According to ML-r2SCAN+rVV10, P212121 GeF2(100) on Ima2 Ca2Al2O5(110) has a minimum atom–atom distance between film and substrate of 1.76 Å. According to ML-r2SCAN+rVV10, Fm-3m CaTe(100) on P4mm BaTiO3(100) has a minimum atom–atom distance between film and substrate of 2.43 Å.